compound; space group; system; functional; remark; result
InP/MgTe0.875S0.125 heterostructure on InP(110); -; -; ML-HSE06 with spin–orbit coupling; this method failed a lab check; valence band offset of InP with respect to MgS0.125Te0.875 0.06 eV
single-layer ZrSe2/Tl(10-10) interface; -; -; ML-r²SCAN+rVV10 with HSE06 band edges; this method failed a lab check; electron Schottky barrier 0.21 eV
Ca2C; I41/amd, tetragonal; neutral carbon vacancy (V_C), C-rich; ML-DFT-r2SCAN; -; formation enthalpy 1.08 eV
amorphous SiO2/HfO2 with a mixed-oxide dipole layer (50% Gd, 50% La); -; -; ML-DFT-r2SCAN; "a learned potential made the glass; this method failed a lab check; the HfO2 is largely crystalline"; threshold voltage shift ΔVth -0.561 V
TiSn2; P6222, hexagonal; neutral titanium vacancy (V_Ti), Ti-rich; ML-DFT-r2SCAN; -; formation enthalpy 1.88 eV
MoNiPdPt; P4mm, tetragonal; -; ML-DFT-r2SCAN; -; shear elastic modulus 101 GPa
MnIr2O6; P-31m, trigonal; -; ML-DFT-r2SCAN; -; incompressibility 158 GPa
Sr3SnO; Pm-3m, cubic; -; ML-r²SCAN+rVV10; -; predicted band gap 0.00 eV